ML-r2SCAN predicts that a (0 0 1)-oriented surface of Th3C2 (thorium carbide) (C2/m) has an E_surf of 0.89 J m-2.
ML-r²SCAN+rVV10 gives a (2 1 1)-oriented surface of Na2CeCu2Se4 (sodium cerium copper selenide) (P2_1) an E_surf of 0.50 J m-2.
ML-r²SCAN+rVV10 predicts that the (1 1 1) STe surface (P2) has an E_surf of 0.24 J m-2.
ML-r2SCAN predicts that a (1 3 1)-oriented surface of CaY5Se6 (calcium yttrium selenide) (C2/m) has an E_surf of 0.54 J m-2.
ML-r²SCAN+rVV10 gives a (1 0 0)-oriented surface of Ba7MgAl36Ir12 intermetallic (Pm) an E_surf of 1.07 J m-2.
ML-r2SCAN gives a (1 1 0)-oriented surface of InReN2 (indium rhenium nitride) (I-42d) an E_surf of 0.57 J m-2.
ML-r2SCAN predicts that a (1 0 0)-oriented surface of Sc3Pt4In intermetallic (Pmma) has an E_surf of 1.29 J m-2.
ML-r2SCAN predicts that the (0 1 1) BrCl14Gd2Pb3Rb3 surface (Cmcm) has an E_surf of 0.15 J m-2.